ML estimates for possibly hypothetical materials (not simulated directly)

We ran ML-RPBE on a (001) slab of orthorhombic Y3CrSe6 (Pnnm, orthorhombic) and found that its DFT (RPBE) adsorption energy for Cl* is -1.06 eV.
When a (101) slab of tetragonal PPd5As (P4/mmm, tetragonal) is calculated with ML-RPBE, the ΔE_ads(CH3) at the RPBE level is 0.87 eV.
We ran an ML model of the study of adsorption in HSE06 (starting from r²SCAN's structures) on a (110) slab of monoclinic Zn3P2O8 (C2/c, monoclinic) and found that its energy of adsorption of OH from the Heyd–Scuseria–Ernzerhof (HSE06) functional is 2.35 eV.
When the (100) surface of AuZn2Sb2 (C2/m) is calculated with ML-RPBE, the DFT (RPBE) adsorption energy for H* is 0.40 eV.
We ran ML-r2SCAN on the (111) surface of Ni20Cu3B6 (Fm-3m) and found that its r²SCAN adsorption energy of H is -0.73 eV.
We ran ML-r2SCAN on a (010) slab of monoclinic LiYTe2C7 (Cm, monoclinic) and found that its DFT-r2SCAN NH3 adsorption energy is -1.25 eV.
We ran ML-RPBE on a (100) slab of tetragonal Y2Au4InGa3 (P-4m2, tetragonal) and found that its DFT (RPBE) adsorption energy for N* is -0.45 eV.
When a (310) slab of cubic NaWS3 (Pm-3m, cubic) is calculated with ML-r2SCAN, the DFT-r2SCAN NH3 adsorption energy is -0.97 eV.
We ran an ML model of the study of adsorption in HSE06+D4 (starting from r²SCAN's structures) on the (010) surface of SrZrO3 (Cmm2) and found that its adsorption energy ΔE_F calculated with HSE06+D4 is 0.35 eV.
When a (110) slab of tetragonal WCrPO6 (P42nm, tetragonal) is calculated with ML-r2SCAN, the r²SCAN adsorption energy of H is -0.67 eV.
We ran an ML model of the study of adsorption in HSE06 (starting from r²SCAN's structures) on the (001) surface of Ca3Sn2N2 (P21/m) and found that its HSE06 ΔE_ads(H) is -0.47 eV.
When the (10-11) surface of Tb2ReCd3 (R-3m) is calculated with an ML model of the study of adsorption in HSE06 (starting from r²SCAN's structures), the energy of adsorption of OH from the Heyd–Scuseria–Ernzerhof (HSE06) functional is -1.65 eV.
When a (10-11) slab of trigonal Mg6Zr2C (P-3m1, trigonal) is calculated with ML-BEEF-vdW, on RPBE's structures, the E_ads(N) from BEEF-vdW is -1.59 eV.
When a (130) slab of orthorhombic ScTi4N6 (Cmcm, orthorhombic) is calculated with ML-RPBE, the DFT (RPBE) adsorption energy for H* is -0.38 eV.
When a (110) slab of tetragonal LaIr4Mg6 (I-42m, tetragonal) is calculated with ML-r2SCAN, the r²SCAN adsorption energy of F is -2.28 eV.
When a (110) slab of tetragonal Mn7Ca2 (I4/mmm, tetragonal) is calculated with ML-r2SCAN, the r²SCAN adsorption energy of C is 1.35 eV.